# A fitted model's guesses for materials that may not exist

[an ML model of a learned potential] amorphous Sr0.4Y0.3Si0.3Ox: ρ = 4.17 g/cm3
[an ML model of a learned potential] amorphous Al0.57Si0.28Ta0.15Ox: ρ = 3.52 g/cm3
[an ML model of a learned potential] amorphous Si-Sr-O-N (cation ratio Si:Sr = 58:42, N/(N+O) = 0.34): ρ = 3.56 g/cm3
[an ML model of a learned potential] amorphous As41Ga4Si55: ρ = 3.89 g/cm3
[an ML model of a learned potential] amorphous Si-Sc-Ta-Ti-O-N (cation ratio Si:Sc:Ta:Ti = 71:14:8:7, N/(N+O) = 0.37): ρ = 3.35 g/cm3
[an ML model of a learned potential] amorphous Mg0.55Si0.45Ox: ρ = 2.67 g/cm3
[an ML model of a learned potential] amorphous Sb33Ge19Se48: ρ = 5.08 g/cm3
[an ML model of a learned potential] amorphous As30Sb23Te24S23: ρ = 4.88 g/cm3
[an ML model of a learned potential] amorphous Te0.62Sc0.3La0.08Ox: ρ = 4.59 g/cm3
[an ML model of a learned potential] amorphous Ge31Sb8S61: ρ = 3.15 g/cm3
[an ML model of a learned potential] amorphous La-Si-Sc-O-N (cation ratio La:Si:Sc = 50:46:4, N/(N+O) = 0.36): ρ = 4.92 g/cm3
[an ML model of a learned potential] amorphous Si0.7Sc0.3Ox: ρ = 2.56 g/cm3
[an ML model of a learned potential] amorphous As29Ge32Sb22Se17: ρ = 5.13 g/cm3
[an ML model of a learned potential] amorphous Si39Mg36Y18O7 oxynitride with 31% N: ρ = 3.44 g/cm3
[an ML model of a learned potential] amorphous TeAlOx (Te:Al = 85:15): ρ = 4.50 g/cm3
[an ML model of a learned potential] amorphous Al0.52Si0.37La0.11Ox: ρ = 3.07 g/cm3
[an ML model of a learned potential] amorphous Si-Al-O-N (cation ratio Si:Al = 65:35, N/(N+O) = 0.13): ρ = 2.52 g/cm3
[an ML model of a learned potential] amorphous Sc-Si-Ta-Sr-O-N (cation ratio Sc:Si:Ta:Sr = 36:32:23:9, N/(N+O) = 0.26): ρ = 4.74 g/cm3
[an ML model of a learned potential] amorphous Sc51Sb39Mg10 oxide: ρ = 4.22 g/cm3
[an ML model of a learned potential] amorphous Ga–Si–Te (8 at.% Ga, 10 at.% Si and 82 at.% Te): ρ = 5.22 g/cm3
[an ML model of a learned potential] amorphous Si-Al-O-N (cation ratio Si:Al = 55:45, N/(N+O) = 0.19): ρ = 2.65 g/cm3
[an ML model of a learned potential] amorphous Ge–Si–As–S (14 at.% Ge, 15 at.% Si, 33 at.% As and 38 at.% S): ρ = 3.07 g/cm3
[an ML model of a learned potential] amorphous Al0.34Sc0.33Si0.33Ox: ρ = 2.93 g/cm3
[an ML model of a learned potential] amorphous Y50Sb27La23 oxide: ρ = 5.15 g/cm3
[an ML model of a learned potential] amorphous Ga–Ge–As–S (13 at.% Ga, 34 at.% Ge, 6 at.% As and 47 at.% S): ρ = 3.69 g/cm3
[an ML model of a learned potential] amorphous Si0.65Sr0.19Al0.16Ox: ρ = 2.76 g/cm3
[an ML model of a learned potential] amorphous Si-Mg-O-N (cation ratio Si:Mg = 60:40, N/(N+O) = 0.28): ρ = 2.72 g/cm3
[an ML model of a learned potential] amorphous Si0.54Ta0.31Sc0.15Ox: ρ = 3.98 g/cm3
[an ML model of a learned potential] amorphous As–Sb–Se (16 at.% As, 29 at.% Sb and 55 at.% Se): ρ = 4.93 g/cm3
[an ML model of a learned potential] amorphous Ge-Sr-O-N (cation ratio Ge:Sr = 94:6, N/(N+O) = 0.15): ρ = 3.64 g/cm3
[an ML model of a learned potential] amorphous Si-Sc-O-N (cation ratio Si:Sc = 65:35, N/(N+O) = 0.12): ρ = 2.81 g/cm3
[an ML model of a learned potential] amorphous Ge–Si–S (33 at.% Ge, 26 at.% Si and 41 at.% S): ρ = 2.80 g/cm3